ML estimates for materials that may not exist

Crystal	Space group	Theory	Energy of cohesion [eV per atom]
Cu2SbO3(PO4)	Cm	ML-r²SCAN	4.6